## orthorhombic RbAgSe4 [P2_12_12_1], nitrogen dopant on a selenium site, in the growth limit that most favours this defect
ML-r2SCAN+rVV10 with HSE06 band edges results
remark: further charges may be stable
formation energy for E_F in the middle of the band gap: 3.33 eV